Machine-learning estimates, not calculations

We ran ML-predicted HSE06 on the K interstitial adjacent to interstitial K in α-quartz SiO2 (P3221) and found that its binding energy (positive if they attract) (Fermi level at the conduction band's bottom) is -0.3 eV. When magnesium at a calcium site paired with a hydrogen atom at an interstitial site in fluorite CaF2 is calculated with ML-HSE06, the binding energy at E_F = mid-gap is 0.43 eV. We ran ML-estimated HSE06 on the Fe_i defect immediately neighbouring Ag on the Si sublattice in silicon and found that its neutral-state association energy is 1.07 eV. We ran ML-HSE06 on a single Cu atom replacing Al as a nearest neighbour of an extra C atom between lattice sites in θ-Al2O3 and found that its binding energy (positive if they attract) (Cu_Al(0) + C_i(+2) → Cu_Al–C_i(+2)) is 1.87 eV. We ran ML-HSE06 on an In_C substitution paired with a Fe interstitial in diamond (remark: shallow levels aren't counted) and found that its transition level above valence band (+1/0) is 2.25 eV. We ran ML-estimated HSE06 on the nearest-neighbour pair of P on the Be sublattice and B at a site normally held by Be in bromellite (BeO) (remark: shallow levels aren't counted) and found that its thermodynamic charge transition level (-2/-4) from the valence band is 8.73 eV. We ran surrogate HSE06 on the first-neighbour pair formed by a vacancy on the Ga sublattice and P on the Ga sublattice in wurtzite GaN (P63mc) (remark: shallow levels aren't counted) and found that its position of the +2/+1 level above the VBM is 0.46 eV. We ran ML-estimated HSE06 on Fe at an interstitial site and one O atom in place of a host La atom side by side in A-La2O3 and found that its energy released by the reaction O_La(-5) + Fe_i(0) → O_La–Fe_i(-5) is 1.59 eV. We ran ML-predicted HSE06 on Zr on Si's site next to interstitial Mn in β-Si3N4 and found that its neutral complex dissociation energy is 0.7 eV. We ran surrogate HSE06 on the Mn_Al-Mn_Al complex in wurtzite AlN and found that its reaction energy gain for Mn_Al(-1) + Mn_Al(0) → Mn_Al–Mn_Al(-1) is 0.44 eV. We ran ML-DFT-HSE06 on a strontium-on-hafnium substitution next to a vanadium interstitial in monoclinic HfO2 (P2_1/c) (remark: shallow levels aren't counted) and found that its (+1/0) level's depth below the conduction band minimum is 2.71 eV. When the +4 state of mobile interstitial Ge in Cu2O (Pn-3m) (cuprite) is calculated with ML-r2SCAN, the energy barrier for diffusion (excluding formation) is 0.99 eV.